Q: What does ML-r²SCAN with HSE06's shift give for amorphous 79.8TiO₂-7.9Y₂O₃-7.9ZrO₂-4.5Nb₂O₅ (mol%) (remark: a learned potential made the glass; this method failed a lab check)?
A: The n at 633 nm is 2.328.

Q: What does ML-r²SCAN with HSE06's shift give for amorphous Al48Si31Zr14Hf7 oxynitride with 35% N (remark: a learned potential made the glass; this method failed a lab check)?
A: The n at 633 nm is 1.935.

Task: estimate the ML-r²SCAN with HSE06's shift result for amorphous 81.8SnO₂-10.5Ga₂O₃-7.7ZnO (mol%) (remark: a learned potential made the glass; this method failed a lab check).
Answer: n at 633 nm 2.055

Task: estimate the ML-r²SCAN with HSE06's shift result for amorphous B21H43Si25N11 at 1.733 g/cm³ (remark: a learned potential made the glass; this method failed a lab check).
Answer: n at 633 nm 2.396

Task: estimate the ML-r²SCAN with HSE06's shift result for amorphous Ti59Si31In10 oxide (remark: a learned potential made the glass; this method failed a lab check).
Answer: n at 633 nm 2.029

Q: What does ML-r²SCAN with HSE06's shift give for amorphous 47.1SiO₂-15.3La₂O₃-25.5GeO₂-12.1Ta₂O₅ (mol%) (remark: a learned potential made the glass; this method failed a lab check)?
A: The n at 633 nm is 1.789.

Task: estimate the ML-r²SCAN with HSE06's shift result for melt-quenched amorphous Ta₁₉.₆Si₉.₆Y₄O₅₂.₁N₁₄.₇ (remark: a learned potential made the glass; this method failed a lab check).
Answer: n at 633 nm 2.093

Q: What does ML-r²SCAN with HSE06's shift give for amorphous 59.2TiO₂-20.4Bi₂O₃-20.4Nb₂O₅ (mol%) (remark: a learned potential made the glass; this method failed a lab check)?
A: The n at 633 nm is 2.366.

Q: What does ML-r²SCAN with HSE06's shift give for amorphous 91P₂O₅-9Ga₂O₃ (mol%) (remark: a learned potential made the glass; this method failed a lab check)?
A: The n at 633 nm is 1.550.

Task: estimate the ML-r²SCAN with HSE06's shift result for amorphous 80SnO₂-7.2Ga₂O₃-8.9MgO-3.9La₂O₃ (mol%) (remark: a learned potential made the glass; this method failed a lab check).
Answer: n at 633 nm 2.028

Task: estimate the ML-r²SCAN with HSE06's shift result for melt-quenched amorphous Hf₂₆.₇Y₄.₅Zr₃.₅O₆₁.₃N₃.₉ (remark: a learned potential made the glass; this method failed a lab check).
Answer: n at 633 nm 2.136

Q: What does ML-r²SCAN with HSE06's shift give for amorphous 63TeO₂-37PbO (mol%) (remark: a learned potential made the glass; this method failed a lab check)?
A: The n at 633 nm is 2.200.

Q: What does ML-r²SCAN with HSE06's shift give for amorphous Y₅₇N₃₈H₅ (mass density 2.165 g cm⁻³) (remark: a learned potential made the glass; this method failed a lab check)?
A: The n at 633 nm is 2.414.

Task: estimate the ML-r²SCAN with HSE06's shift result for amorphous 62Ta₂O₅-38K₂O (mol%) (remark: a learned potential made the glass; this method failed a lab check).
Answer: n at 633 nm 1.888

Task: estimate the ML-r²SCAN with HSE06's shift result for amorphous 43.2TeO₂-40PbO-11.6ZnO-5.3La₂O₃ (mol%) (remark: a learned potential made the glass; this method failed a lab check).
Answer: n at 633 nm 2.169

Q: What does ML-r²SCAN with HSE06's shift give for amorphous 69.6Y₂O₃-26.1SiO₂-4.3Al₂O₃ (mol%) (remark: a learned potential made the glass; this method failed a lab check)?
A: The n at 633 nm is 1.912.

Q: What does ML-r²SCAN with HSE06's shift give for amorphous 36.8In₂O₃-13.5Ga₂O₃-27.1ZnO-22.6SnO₂ (mol%) (remark: a learned potential made the glass; this method failed a lab check)?
A: The n at 633 nm is 2.081.

Q: What does ML-r²SCAN with HSE06's shift give for amorphous Hf67Cu33 oxynitride with 39% N (remark: a learned potential made the glass; this method failed a lab check)?
A: The n at 633 nm is 2.378.

Task: estimate the ML-r²SCAN with HSE06's shift result for amorphous Ta83Ge15B2 oxide (remark: a learned potential made the glass; this method failed a lab check).
Answer: n at 633 nm 2.035

Task: estimate the ML-r²SCAN with HSE06's shift result for amorphous 42HfO₂-35SiO₂-23CaO (mol%) (remark: a learned potential made the glass; this method failed a lab check).
Answer: n at 633 nm 1.801

Task: estimate the ML-r²SCAN with HSE06's shift result for amorphous 56.8SnO₂-18.7Ga₂O₃-10.3In₂O₃-14.2ZnO (mol%) (remark: a learned potential made the glass; this method failed a lab check).
Answer: n at 633 nm 2.037

Q: What does ML-r²SCAN with HSE06's shift give for amorphous 37.9In₂O₃-38.6SiO₂-23.4ZnO (mol%) (remark: a learned potential made the glass; this method failed a lab check)?
A: The n at 633 nm is 1.900.

Task: estimate the ML-r²SCAN with HSE06's shift result for amorphous Hf₀.₄₄Al₀.₂₉Zr₀.₂₇O₁.₂₅₉N₀.₃₉₇ (remark: a learned potential made the glass; this method failed a lab check).
Answer: n at 633 nm 2.207

Task: estimate the ML-r²SCAN with HSE06's shift result for amorphous 68.5Al₂O₃-8.3La₂O₃-14.8SiO₂-8.3B₂O₃ (mol%) (remark: a learned potential made the glass; this method failed a lab check).
Answer: n at 633 nm 1.686

Q: What does ML-r²SCAN with HSE06's shift give for amorphous 33.6La₂O₃-47.3TiO₂-19.1Ta₂O₅ (mol%) (remark: a learned potential made the glass; this method failed a lab check)?
A: The n at 633 nm is 2.131.

Q: What does ML-r²SCAN with HSE06's shift give for amorphous 92.5SiO₂-4.8Al₂O₃-2.7Nb₂O₅ (mol%) (remark: a learned potential made the glass; this method failed a lab check)?
A: The n at 633 nm is 1.501.

Task: estimate the ML-r²SCAN with HSE06's shift result for amorphous 82.4TiO₂-11.8Nb₂O₅-5.9Y₂O₃ (mol%) (remark: a learned potential made the glass; this method failed a lab check).
Answer: n at 633 nm 2.344

Task: estimate the ML-r²SCAN with HSE06's shift result for amorphous Nb61Ca22Ga10Na7 oxide (remark: a learned potential made the glass; this method failed a lab check).
Answer: n at 633 nm 2.025

Q: What does ML-r²SCAN with HSE06's shift give for amorphous 53.6TiO₂-19Ta₂O₅-27.4ZrO₂ (mol%) (remark: a learned potential made the glass; this method failed a lab check)?
A: The n at 633 nm is 2.260.

Q: What does ML-r²SCAN with HSE06's shift give for amorphous Al46Si29B20P5 oxide (remark: a learned potential made the glass; this method failed a lab check)?
A: The n at 633 nm is 1.540.

Q: What does ML-r²SCAN with HSE06's shift give for amorphous 66.7Ta₂O₅-18.3ZrO₂-15TeO₂ (mol%) (remark: a learned potential made the glass; this method failed a lab check)?
A: The n at 633 nm is 2.117.

Task: estimate the ML-r²SCAN with HSE06's shift result for amorphous 83HfO₂-17Ga₂O₃ (mol%) (remark: a learned potential made the glass; this method failed a lab check).
Answer: n at 633 nm 2.035